{"formula": "La3CrNiS7", "sg": "P63", "case": "at 300 K", "xc": "ML-r2SCAN meta-GGA", "median relaxation time of heat-carrying phonons [ps]": 13.7}
{"formula": "YGaAg₂", "sg": "Cmcm", "xc": "ML-r2SCAN meta-GGA", "ε2 at 0.5 eV excluding the intraband (Drude) term": 57}
{"formula": "IrC", "sg": "Pm3̄m", "case": "neutral iridium vacancy, Ir-rich growth conditions", "xc": "ML-r2SCAN meta-GGA", "unrelaxed formation energy E_f [eV]": 2.34}
{"formula": "SrCa2Sn2Si2", "sg": "P-1", "xc": "ML-r2SCAN meta-GGA", "negative ratio of transverse to axial strain": 0.241}
{"formula": "film of CaPtO₃(110) on monoclinic BiVO₄(010)", "xc": "ML-r2SCAN+rVV10 with HSE06 band edges", "Ec(film) - Ec(substrate) [eV]": 0.92}
{"formula": "Mn₃BiIrO₉", "sg": "P3̄m1", "xc": "ML-r2SCAN meta-GGA", "magnitude of the spin polarization at the Fermi level [%]": 97.4}
{"formula": "ScSeTe", "sg": "P-1", "xc": "ML-r2SCAN meta-GGA", "elastic stiffness C11 [GPa]": 71}
{"formula": "CsHg2Tl6", "sg": "P4/mmm", "xc": "ML-r2SCAN meta-GGA", "αs (opaque sample) [%]": 34.1}